Machine-learning estimates, not calculations

tetragonal GeO2 (100) deposited on β-BeO2H2 (001) was studied in ML-predicted r2SCAN+rVV10, where its ideal work of separation equals 1.4 J/m^2.

cubic Ti2C (100) deposited on bcc Na (110) was studied in ML-predicted r2SCAN+rVV10, where its ideal work of separation equals 1 J/m^2.

Within ML-predicted r2SCAN+rVV10, D03 Fe3Si (111) deposited on body-centered tetragonal In (101) is found to have an ideal work of separation of 2.4 J/m^2.

tetragonal ZrO2 (001) deposited on monoclinic ScNbO4 (110) was studied in ML-predicted r2SCAN+rVV10, where its ideal work of separation equals 1.4 J/m^2.

Within ML-predicted r2SCAN+rVV10, MoSi2-type TaNi2 (110) deposited on tetragonal FePd (101) is found to have an ideal work of separation of 4.1 J/m^2.

hexagonal Hf (0001) deposited on cubic Si (110) was studied in ML-predicted r2SCAN+rVV10 (remark: this method failed a lab check: work of separation), where its ideal work of separation equals 3.7 J/m^2.

C49 ZrSi2 (001) deposited on hexagonal NiAs (10-10) was studied in ML-predicted r2SCAN+rVV10, where its ideal work of separation equals 1.9 J/m^2.

hexagonal TiB2 (10-12) deposited on tetragonal GeO2 (110) was studied in ML-predicted r2SCAN+rVV10 (remark: this method failed a lab check: work of separation), where its ideal work of separation equals 3.8 J/m^2.